Estimated by a model fitted to DFT

When S in place of one O atom paired with an Al vacancy in θ-Al2O3 is calculated with surrogate HSE06 (remark: shallow levels aren't counted), the position of the +3/+2 level above the VBM is 1.6 eV.
When Cu on W's site next to Re on W's site in 2H-WSe2 is calculated with surrogate HSE06 (remark: shallow levels aren't counted), the ε(0/-1) measured down from the conduction band edge is 0.99 eV.
When a vacancy left by a missing Si atom as a nearest neighbour of Be at an interstitial site in silicon is calculated with ML-estimated HSE06 (remark: shallow levels aren't counted), the thermodynamic charge transition level (0/-1) from the valence band is 0.94 eV.
We ran ML-HSE06 hybrid DFT on a carbon-on-silicon antisite next to a vanadium interstitial defect in 4H-carborundum and found that its binding energy (positive means attraction) for C_Si× + vanadium_i′ ⇌ (C_Si–vanadium_i)′ is 1.8 eV.
We ran ML-estimated HSE06 on Al on Zr's site next to Ba on Zr's site in m-ZrO2 and found that its equilibrium binding energy at mid-gap is 0.57 eV.
We ran estimated HSE06 on C on the B sublattice with Sr at a site normally held by B as its nearest neighbour in bulk hexagonal BN and found that its binding energy (attraction positive) for C_B(+1) + Sr_B(0) → C_B–Sr_B(+1) is 1.39 eV.
When germanium at a zirconium site beside gallium in place of one zirconium atom in HfZrO4 [Pc] (an ordered alloy) is calculated with estimated HSE06 (remark: shallow levels aren't counted), the position of the +2/+1 level above the VBM is 0.45 eV.
We ran ML-predicted HSE06 on a vacant Mg site next to C at an interstitial site in rock-salt MgO (remark: shallow levels aren't counted) and found that its transition level below conduction band (-2/-3) is 0.28 eV.
We ran ML-HSE06 on Al on Ge's site next to Zn on Ge's site in diamond-cubic Ge [Fd-3m] (remark: shallow levels aren't counted) and found that its transition level above valence band (-2/-3) is 0.52 eV.
We ran ML-predicted HSE06 on a complex of Hf substituting for Ga and a C interstitial in wurtzite GaN (remark: shallow levels aren't counted) and found that its transition level below conduction band (+2/+1) is 1.99 eV.
When zirconium at an aluminum site beside potassium at an aluminum site in wurtzite AlN is calculated with ML-predicted HSE06, the energy gain upon K_Al(-2) + Zr_Al(+1) → K_Al–Zr_Al(-1) is 1.2 eV.
When the Zn_Si-V_N complex in sinoite (Si2N2O) is calculated with ML-predicted HSE06 (remark: shallow levels aren't counted), the transition level above valence band (0/-1) is 1.38 eV.
When interstitial Li next to interstitial Ni in monoclinic HfO2 is calculated with ML-HSE06 (remark: shallow levels aren't counted), the ε(+2/+1) referenced to the valence band edge is 2.98 eV.
When the 1NN complex of an interstitial C atom with Mg at a site normally held by Sn in rutile SnO2 is calculated with surrogate HSE06, the binding energy with pair and constituents neutral is 5.92 eV.
We ran ML-predicted HSE06 on a nearest-neighbor pair of a vacant Ge site and a Se atom occupying a Si site in zinc-blende SiGe (an ordered alloy) and found that its binding energy (positive if they attract) (Fermi level at the valence band's top) is 1.52 eV.
When a nearest-neighbor pair of an extra, interstitial carbon atom and indium on the lanthanum site in hexagonal La2O3 is calculated with estimated HSE06 (remark: shallow levels aren't counted), the ε(0/-2) − E_V is 3.63 eV.